1. Sr3Al2As4 in C2/c, interstitial H: an ML model of the study of a defect (r2SCAN+rVV10, against HSE06's band edges) (remark: further charges may be stable) E_form (mid-gap Fermi level, growth conditions favoring the defect) 1.03 eV
2. CsSr₂Mg₂S₂F₅ in I4/mmm, #139: ML-DFT-HSE06 predicted energy gap 4.37 eV
3. a-HfO₂ covered by crystalline Nb₃TiN₄: ML-DFT-r2SCAN (remark: a learned potential made the glass) work of separation with slabs frozen at the interface geometry 1.95 J/m^2
4. HoTi in Pm3̄m, #221, neutral holmium vacancy, Ho-rich: ML-DFT-r2SCAN E_form 1.98 eV
5. HfAl₂B₄Te₂S₈ in C2/c, #15: ML-r2SCAN+rVV10 modulus of rigidity (G) 20.7 GPa
6. ordered In₁.₅Al₀.₅O₃ in R3̄, #148, indium-site magnesium, at the defect's most favorable μ limit: ML-r2SCAN with HSE06 band edges (remark: further charges may be stable) defect formation energy E^f for a mid-gap Fermi level 1.28 eV
7. a-Si₀.₄₉Bi₀.₄₇Zr₀.₀₄O₀.₇₆N₀.₆₇: ML-r2SCAN+rVV10 (remark: a learned potential made the glass) Young's modulus (Y) 87 GPa
8. Zn₄Mn₃Ru in Pmmm, #47: ML-DFT-r2SCAN plasma frequency 3.38 eV
9. Bi(0001)/Mg-terminated MgB₂(0001): ML-r2SCAN+rVV10 (remark: this method failed a lab check) work of separation (WoS) 0.82 J/m^2
10. SiGe(110) contacted by MoIr: ML-DFT-r2SCAN energy per unit interface area 0.47 J/m^2
11. ScAu2 in I4/mmm: ML-DFT-r2SCAN intrinsic resistivity at 300 K 9.6 uOhm cm
12. TaSbO₅ in Cc, #9: ML-DFT-r2SCAN incompressibility 140 GPa
13. 2L-ZrTeS: ML-r2SCAN+rVV10 (remark: this method failed a lab check) interlayer separation energy 0.283 J/m^2
14. Pm-3m Ti3AlC(110) on F-43m BN(110): ML-r2SCAN+rVV10 (remark: this method failed a lab check) work of interfacial separation 2.70 J/m^2
15. Ti5N2 in P-62m: ML-DFT-r2SCAN intrinsic resistivity at 300 K 76 uOhm cm
16. CaTiWO₆(21̄1̄4) slab in P3̄1c, #163: an ML model of the study of adsorption in HSE06 (starting from r2SCAN's structures) F adsorption energy (HSE06) 1.40 eV
17. a-HfO₂-SiO₂-Ta₂O₅ (21.9 mol% SiO₂ and 9.3 mol% Ta₂O₅, balance HfO₂): ML-r2SCAN with HSE06's shift (remark: a learned potential made the glass; this method failed a lab check) predicted Tauc gap energy ET 5.15 eV
18. amorphous Si24Sn6Te70: ML-r2SCAN+rVV10 (remark: a learned potential made the glass) Young's modulus (Y) 17.3 GPa
19. In0.25Ga0.75As0.3125Sb0.6875/In0.3125Ga0.6875Sb on GaSb(001): ML-HSE06+SOC (remark: this method failed a lab check) hole barrier from In₀.₂₅Ga₀.₇₅As₀.₃₁₂₅Sb₀.₆₈₇₅ into In₀.₃₁₂₅Ga₀.₆₈₇₅Sb -0.21 eV
20. Pbam PbZrO3(100) on P4mm BaTiO3(100), fit 4: ML-r2SCAN+rVV10 with HSE06 band edges hole barrier from PbZrO₃ into BaTiO₃ 1.32 eV
21. Al(111) contact to 1L SnS₂: ML-r2SCAN+rVV10 with HSE06 band edges (remark: this method failed a lab check) n-type Schottky barrier 0.88 eV
22. YNi2In in Pmma: ML-DFT-r2SCAN (remark: without LO-TO splitting) highest Γ-point phonon frequency 250 cm^-1
23. Ba2CuSi2O7 in C2/c, Cl on O's site: ML-r2SCAN with HSE06 band edges (remark: further charges may be stable) transition level ε(0/-) measured from the VBM 3.63 eV
24. Si(100) contacted by ScCu₂Ga, with interfacial Sb: ML-r2SCAN with HSE06 band edges (remark: this method failed a lab check) n-type Schottky barrier 0.10 eV